Estimated by a model fitted to DFT

film of LaCd(110) (Pm-3m) on CuAu3(111) (Pm-3m); estimated r²SCAN+rVV10; work of separation 2.52 J/m2
film of TiSi(001) (Pnma) on Ba2TiO4(001) (P21/c); estimated r²SCAN+rVV10 (remark: this method failed a lab check: work of separation); work of separation 1.09 J/m2